These calculated values have been blurred a little, so none is exact

[approximate HSE06] ferroelectric orthorhombic hafnium(IV) oxide, pair made of a fluorine dopant on an oxygen site and an oxygen vacancy: association energy (positive = bound) for F_O[-] + V_O[2-] → (F_O–V_O)[3-] = 0.74 eV
[approximate HSE06] 4H-carborundum, pair made of a boron dopant on a carbon site and a hydrogen interstitial: association energy (positive = bound) for B_C[-] + H_i[+] → (B_C–H_i)[0] = 1.75 eV
[approximate HSE06] alpha-aluminum(III) oxide, pair made of a hafnium dopant on an aluminum site and a hafnium dopant on an aluminum site (remark: some electrons of Hf_Al–Hf_Al(-3) may be the host's own; some electrons of Hf_Al(-2) may be the host's own): association energy (positive = bound) for EF at the CBM = 1.59 eV